| formula | symmetry | method | result |
|---|---|---|---|
| orthorhombic Li$_5$ZrNi$_6$ | Cmmm, no. 65 | ML-r²SCAN | plasma frequency 4.1 eV |
| (0 0 1) tetragonal Al$_2$Nb surface | I4/mmm, no. 139 | ML-r²SCAN | surface energy 1.3 J/m² |
| orthorhombic Tl$_3$O$_3$In | Fddd, no. 70 | ML-HSE06 | predicted band gap 1.4 eV |
| Sc2Re3Os | P63/mmc | ML-GGA-PBEsol | shear modulus 74 GPa |